Output of a DFT surrogate for possibly hypothetical materials (not first-principles results)

compound, symmetry, case, functional, remark, result
Tl₃Mn₂Br₇, #139, -, ML-r2SCAN+U+rVV10 and HSE06, -, ion-clamped dielectric constant 4.3
Ca₂ZnGa, #225, -, ML-DFT-r2SCAN, -, bare plasma frequency ωpl 5.6 eV
HfZrInC, #164, (101̄2) slab, ML-RPBE, -, adsorption energy of atomic carbon at the GGA-RPBE level 1.8 eV
glassy (HfO₂)₀.₈₂(BaO)₀.₁₈, -, -, ML-r2SCAN+rVV10, a learned potential made the glass, elastic modulus 112 GPa
ZrGa2, I41/amd, "Ga and Zr on each other's sites, charge: 0", ML-DFT-r2SCAN, -, ΔE for site exchange of a nearby atom pair 2.6 eV
R-3m CaGa2As2(10-14) on F-43m TiPtGe(100), -, -, ML-r2SCAN+rVV10 with HSE06 band edges, -, valence band offset (film relative to the substrate) 0.9 eV
Co₂ZrTiO₆, #160, -, ML-DD-RSH-CAM with spin-orbit coupling, -, estimated bandgap energy 4.3 eV
SrMgP₃Se₃, #15, -, ML-r2SCAN+rVV10, -, effective hole mass 1.9 m0
ordered SrSe₀.₇₅S₀.₂₅, #58, -, ML-DFT-r2SCAN, without LO-TO splitting, highest-frequency Γ mode without LO–TO splitting 214 cm^-1
Au₇Rh, #187, -, ML-DFT-r2SCAN, -, modulus of rigidity (G) 24 GPa
rhombohedral Cs₂O(0001)/rhombohedral AlF₃(0001), -, -, ML-r2SCAN+rVV10, this method failed a lab check, interfacial work of separation 0.5 J/m²
Ag2MgGeO4, I-4, F on O's site, ML-DD-RSH-CAM, further charges may be stable, donor level (+/0) above Ev 3.1 eV
Mg₆In₂O, #225, -, ML-DFT-r2SCAN, -, incompressibility 53 GPa
YAgThTe4, P31m, at 300 K, ML-DFT-r2SCAN, -, isotopically pure lattice thermal conductivity 1.5 W/mK
Cd₂Cr₃IrS₈, #212, (1 0 0) slab, ML-DFT-r2SCAN, -, valence band maximum below the vacuum level 5.2 eV
ordered Cs₁.₅Rb₀.₅O₃, #167, (112̄0) slab, ML-r2SCAN+rVV10, -, surface energy per unit area 0.3 J/m²
Ba₂ZnMoO₆, #225, "Ba-site vacancy (VBa), in the growth that favours it most", ML-r2SCAN with HSE06 band edges, further charges may be stable, formation energy (EF = Eg/2) 2.9 eV
AlB2-type YSi₂(101̄1)/orthorhombic Sr₃Sn₂O₇(100), -, -, ML-r2SCAN+rVV10, this method failed a lab check, interfacial work of separation 0.9 J/m²
HfZr₂Ge, #86, (1 2 0) slab, ML-DFT-PBEsol, -, workfunction 3.7 eV
R-3m RbNdO2(0001) on P-3m1 SrZn2P2(0001), -, -, ML-r2SCAN+rVV10 with HSE06 band edges, 4f levels left out, valence band offset (film relative to the substrate) 0.6 eV
W4Co7Si, R-3m, (01-12) surface, ML-DFT-r2SCAN, -, workfunction 4.7 eV
glassy Zr₆₀Pt₂₆Ti₉N₅, -, -, ML-DFT-r2SCAN, a learned potential made the glass, formation energy -0.7 eV atom⁻¹
cubic Y₃Al₅O₁₂(110)/rhombohedral GeTe(112̄0) heterostructure, -, -, ML-r2SCAN+rVV10 with HSE06 band edges, -, valence band offset (film relative to the substrate) -3.8 eV
Td-WTe₂(001)/monoclinic CuNbO₃(110), -, -, ML-r2SCAN+rVV10, this method failed a lab check, interfacial work of separation 0.3 J/m²